# Surrogate-model predictions for possibly hypothetical materials (not first-principles results)

[ML-r2SCAN+rVV10 with HSE06 band edges] Im-3m Nb(110) on Pmn21 Ag3AsSe4(010) (remark: this method failed a lab check): electron barrier = 0.4 eV
[ML-r2SCAN meta-GGA] Mo3Ge (space group Pm-3n), (221) surface: work function = 4.2 eV
[ML-r2SCAN meta-GGA] PbNd₃Sn₃TaO₁₄ (space group P2₁, no. 4): mean lattice thermal conductivity with one isotope of each element at 300 K by the Boltzmann equation in r2SCAN = 1.6 W/(m K)
[ML-r2SCAN+rVV10] SnSe monolayer/Au(100): unrelaxed work of separation = 1.0 J/m²
[ML-r2SCAN+rVV10] Fr₂MgTiO₄ (space group I-4m2, no. 119), (1 0 0) face: ionization energy = 4.4 eV
[ML-r2SCAN meta-GGA] La₀.₅₉Hf₀.₄₁O₁.₀₃₈N₀.₄₄₅ glass (remark: a learned potential made the glass): static dielectric constant = 25
[ML-r2SCAN+rVV10] W₃₅Te₂₇Se₃₈ glass (remark: a learned potential made the glass): Young's modulus = 42 GPa
[ML-r2SCAN meta-GGA] Ta (space group Pm-3n, no. 223), Zr at infinite dilution: heat of solution from its element = 0.6 eV
[ML-r2SCAN+U] Cr₃GaO₆ (space group Pnma, no. 62): predicted band gap = 2.8 eV
[an ML model of the study of adsorption in HSE06+D4 (starting from r2SCAN's structures)] MnFe₄Al₃ (space group R-3m, no. 166), (10-14) face: adsorption energy of COOH by HSE06+D4 = -2.0 eV
[ML-r2SCAN meta-GGA] Ho₂PdSn₆ (space group Cmmm, no. 65): phonon-limited resistivity at 300 K = 20 μΩ cm
[ML-r2SCAN+rVV10] WRu3Se4S4 (space group P3m1): hole mass = 1.4 m_e